crystal  theory  remark  static relative permittivity
melt-quenched amorphous In0.7Zn0.25W0.05Ox  ML-r2SCAN  a learned potential made the glass  16.5
melt-quenched amorphous Si0.47Zn0.27K0.26Ox  ML-r2SCAN  a learned potential made the glass  6.65
amorphous Al46Zr31Hf13Ta10 oxide  ML-r2SCAN  a learned potential made the glass  15.7
melt-quenched amorphous Ge–Si–Te–Se (24 at.% Ge, 25 at.% Si, 14 at.% Te and 37 at.% Se)  ML-r2SCAN  a learned potential made the glass  12.5
melt-quenched amorphous TaZrSiOx (Ta:Zr:Si = 78:12:10)  ML-r2SCAN  a learned potential made the glass  16.9
melt-quenched amorphous Al–Ag–Hf–Te (27 at.% Al, 21 at.% Ag, 14 at.% Hf and 38 at.% Te)  ML-r2SCAN  a learned potential made the glass  17.4
amorphous In71Zn18W11 oxide  ML-r2SCAN  a learned potential made the glass  17.1
melt-quenched amorphous Si0.51B0.31Al0.12Ba0.06Ox  ML-r2SCAN  a learned potential made the glass  4.72
melt-quenched amorphous W–Si–P–Te (11 at.% W, 15 at.% Si, 27 at.% P and 47 at.% Te)  ML-r2SCAN  a learned potential made the glass  18.1
amorphous Si67Al27P6 oxide  ML-r2SCAN  a learned potential made the glass  4.43
amorphous Hf48Al44Si8 oxide  ML-r2SCAN  a learned potential made the glass  13.1
melt-quenched amorphous Al0.37Si0.28Y0.22Zn0.13Ox  ML-r2SCAN  a learned potential made the glass  9.6